BPS4 (I222), As on S's site, in the growth that favours it most
functional: ML-r2SCAN+rVV10 with HSE06 band edges
remark: further charges may be stable
formation energy with the Fermi level at midgap: 2.2 eV

orthorhombic Sn3As16Se25S6 (Cmmm), selenium-site vacancy (V_Se), growth conditions most conducive to defect formation
functional: ML-r2SCAN+rVV10 with HSE06 band edges
remark: further charges may be stable
formation energy with the Fermi level at midgap: 0.8 eV

cubic Ca3SnO (Pm-3m), lanthanum-for-calcium substitution (La_Ca)
functional: an ML model of the study of a defect (r2SCAN, against HSE06's band edges)
remark: further charges may be stable
defect formation energy at mid-gap under the most favorable growth conditions: 0.2 eV

VOF3 (R-3), O vacancy, in the growth that favours it most
functional: ML-r2SCAN with HSE06 band edges
remark: further charges may be stable
formation energy with the Fermi level at midgap: 0.3 eV

monoclinic Ba4TiSiO8 (P21/c), cobalt-for-silicon substitution (Co_Si), growth conditions most conducive to defect formation
functional: ML-r2SCAN with HSE06 band edges
remark: further charges may be stable
formation energy with the Fermi level at midgap: -0.1 eV

trigonal NaLiReF6 (P-31c), interstitial rhenium (Re_i), growth conditions most conducive to defect formation
functional: ML-r2SCAN with HSE06 band edges
remark: further charges may be stable
formation energy with the Fermi level at midgap: 5.2 eV

cubic SiO2 (Ia-3), silver interstitial defect (Ag_i)
functional: an ML model of the study of a defect (r2SCAN, against HSE06's band edges, with one trapped carrier's self-interaction removed)
remark: further charges may be stable
defect formation energy at mid-gap under the most favorable growth conditions: 2.2 eV

cubic SrLa2O4 (Fd-3m), chlorine-for-oxygen substitution (Cl_O), growth conditions most conducive to defect formation
functional: ML-r2SCAN with HSE06 band edges
remark: further charges may be stable
formation energy with the Fermi level at midgap: -0.6 eV